Output of a DFT surrogate:

- Ba4OI6 (space group P63mc), (11-20)-oriented surface: ML-r²SCAN valence band maximum below the vacuum level 6.17 eV
- CuS(0001) (P63/mmc) contact on MoS2(0001) (R3m): ML-r2SCAN+rVV10 with HSE06 band edges (remark: this method failed a lab check) Ec − EF at the interface 0.27 eV
- BaCrN (space group Cmcm): ML-r²SCAN B0 43.2 GPa
- In2IrLa (space group Cmcm), (001)-oriented surface: ML-r²SCAN E_vac − EF 3.99 eV
- Y2Pt4AuGa3 (space group P-4m2), (112) surface: ML-r²SCAN specific surface energy 1.19 J/m2
- CdSiAsP (space group Cc), at a temperature of 300 K: ML-r2SCAN+rVV10 lattice thermal conductivity κ_pure of isotopically pure material 9.9 W m-1 K-1
- Zr5Te4(100) (I4/m) grown on NdBO3(101) (Pnma): ML-r2SCAN+rVV10 (remark: this method failed a lab check) work of separation 0.59 J/m2
- Mg2Al2AgPd3Pt5 (space group P1): ML-r²SCAN ħω_p (r²SCAN) 4.60 eV